Surrogate-model predictions

ZrSiO4 (space group I41/amd), In on Zr's site next to La on Si's site by ML-HSE06 -> E_bind (In(Zr)⁻ + La(Si)⁺ -> (In(Zr)–La(Si))⁰, positive if bound) 0.72 eV
wurtzite GaN (space group P63mc), Ti on Ga's site next to Zn on Ga's site by ML-predicted HSE06 -> E_bind (E_F at midgap, positive if bound) 0.62 eV